# Predictions of a model fitted to DFT (not simulated directly)

ML-r2SCAN on a learned potential's paths predicts that lanthanum vacancy hopping in La2SnO5 (Pccn) (ion charge: 1, path: the easiest) has a diffusion energy barrier of 2.00 eV.
ML-r2SCAN on a learned potential's paths gives In migration by the interstitial mechanism in InGaP2 (P-4m2) (charge: 3, path: the easiest) a diffusion energy barrier of 0.82 eV.
ML-r2SCAN on a learned potential's paths gives diffusion of interstitial germanium in PdGe2 (Pnnm) (path: the easiest) a diffusion energy barrier of 0.20 eV.
ML-r2SCAN+U on a learned potential's paths predicts that Mg migration by the vacancy mechanism in Mg30FeCrO32 (Pmmm) (charge: 2, path: the easiest) has a diffusion energy barrier of 2.23 eV.
ML-r2SCAN on a learned potential's paths predicts that diffusion of interstitial gold in TmAu2Ge2 (I4/mmm) (path: the easiest) has a diffusion energy barrier of 0.20 eV.
ML-r2SCAN on a learned potential's paths gives magnesium vacancy hopping in Mg2CdSnS4 (I-42m) (ion charge: 1, path: the easiest) a diffusion energy barrier of 0.92 eV.
ML-HSE06 on a learned potential's paths predicts that oxygen vacancy hopping in Cu4MoO5 (P42_12) (ion charge: -2, path: the easiest) has a diffusion energy barrier of 0.70 eV.
ML-HSE06 on a learned potential's paths predicts that Zn migration by the vacancy mechanism in ZnTe2 (I4/mcm) (charge: 2, path: the easiest) has a diffusion energy barrier of 0.80 eV.
ML-HSE06 on a learned potential's paths gives silver vacancy hopping in Rb13Ag3P15 (P6_3/mmc) (ion charge: 3, path: the easiest) a diffusion energy barrier of 1.33 eV.
ML-HSE06 on a learned potential's paths predicts that Ba migration by the vacancy mechanism in BaNd2O4 (Pnma) (charge: 2, path: the easiest) has a diffusion energy barrier of 0.69 eV.
ML-r2SCAN on a learned potential's paths gives nitrogen vacancy hopping in ordered Zr0.25Ti0.75N (Pm-3m) (path: the easiest) a diffusion energy barrier of 2.67 eV.
ML-r2SCAN+rVV10 on a learned potential's paths predicts that diffusion of interstitial tellurium in HgIn2Te4 (I-4) (path: the easiest) has a diffusion energy barrier of 0.41 eV.